Estimated by a model fitted to DFT

Cmcm YGe(111) on R-3m LiPb(10-11)
functional: surrogate r²SCAN+rVV10
ideal work of separation (W_sep): 1.24 J m-2

CuAu3(111) [Pm-3m] on a ThSe(100) [Fm-3m] substrate
functional: surrogate r²SCAN+rVV10
ideal work of separation (W_sep): 2.08 J m-2

I41/amd Sn(100) on Pm-3m KHgF3(100)
functional: surrogate r²SCAN+rVV10
remark: this method failed a lab check: work of separation
ideal work of separation (W_sep): 1.79 J m-2

BaZnF4(010) [Cmc21] on a HgCdO2(11-1) [C2/m] substrate
functional: surrogate r²SCAN+rVV10
ideal work of separation (W_sep): 0.55 J m-2

BiSe2(100) [C2/m] on a CsCl(100) [Pm-3m] substrate
functional: surrogate r²SCAN+rVV10
ideal work of separation (W_sep): 0.3 J m-2

Pt(100) [Fm-3m] on a Ti3AlN(110) [Pm-3m] substrate
functional: surrogate r²SCAN+rVV10
ideal work of separation (W_sep): 6.82 J m-2

NdSb(100) [Fm-3m] on a NbN(100) [Fm-3m] substrate
functional: surrogate r²SCAN+rVV10
ideal work of separation (W_sep): 1.31 J m-2

Ti9Se2(010) [Pbam] on a Ga3PO7(11-20) [R3m] substrate
functional: surrogate r²SCAN+rVV10
remark: this method failed a lab check: work of separation
ideal work of separation (W_sep): 2.72 J m-2

R-3m MoB2(10-14) on P4/nmm Ta2Se(001)
functional: surrogate r²SCAN+rVV10
ideal work of separation (W_sep): 0.78 J m-2

SrCaSi(100) [Pnma] on a Ca4Sb2O(001) [I4/mmm] substrate
functional: surrogate r²SCAN+rVV10
ideal work of separation (W_sep): 0.89 J m-2

SiSe2(010) [Ibam] on a Ba2In2O5(100) [Ima2] substrate
functional: surrogate r²SCAN+rVV10
ideal work of separation (W_sep): 1.53 J m-2

P63/mmc Tm(0001) on Pm-3m Cu3Au(111)
functional: surrogate r²SCAN+rVV10
ideal work of separation (W_sep): 3.36 J m-2

VNi3(112) [I4/mmm] on a CaBr2(010) [Pnnm] substrate
functional: surrogate r²SCAN+rVV10
remark: this method failed a lab check: work of separation
ideal work of separation (W_sep): 0.83 J m-2

Ir4Si5(10-1) [P21/m] on a Ge2Sb2Te5(0001) [P-3m1] substrate
functional: surrogate r²SCAN+rVV10
remark: this method failed a lab check: work of separation
ideal work of separation (W_sep): 0.81 J m-2

CuPd(110) on Na2O(111) (antifluorite structure)
functional: surrogate r²SCAN+rVV10
remark: this method failed a lab check: a work of adhesion's change between two substrates
separation work: 0.7 J m-2

P63/mmc Cd(0001) on Pa-3 PdSb2(111)
functional: surrogate r²SCAN+rVV10
ideal work of separation (W_sep): 1.76 J m-2

Fm-3m NaI(100) on Fm-3m Li3Sb(100)
functional: surrogate r²SCAN+rVV10
ideal work of separation (W_sep): 0.56 J m-2

LuS(100) [Fm-3m] on a Ru4Si3(001) [Pnma] substrate
functional: surrogate r²SCAN+rVV10
ideal work of separation (W_sep): 2.35 J m-2

Cd(10-10) [P63/mmc] on a ScB2(10-11) [P6/mmm] substrate
functional: surrogate r²SCAN+rVV10
ideal work of separation (W_sep): 1.83 J m-2

W2C(010) [Pbcn] on a Fe(110) [Im-3m] substrate
functional: surrogate r²SCAN+rVV10
ideal work of separation (W_sep): 4.79 J m-2

rutile-type GeO2(100)/In(101) interface
functional: surrogate r²SCAN+rVV10
remark: this method failed a lab check: a work of adhesion's change between two substrates
separation work: 0.52 J m-2

I4/mcm Mo5Si3(100) on Im-3m Ta(100)
functional: surrogate r²SCAN+rVV10
ideal work of separation (W_sep): 4.82 J m-2

Pmn21 AgCd2GaS4(010) on P-3m1 AgScSe2(10-10)
functional: surrogate r²SCAN+rVV10
ideal work of separation (W_sep): 0.87 J m-2

IrSi(011) [Pnma] on a PbS(111) [Fm-3m] substrate
functional: surrogate r²SCAN+rVV10
remark: this method failed a lab check: work of separation
ideal work of separation (W_sep): 0.76 J m-2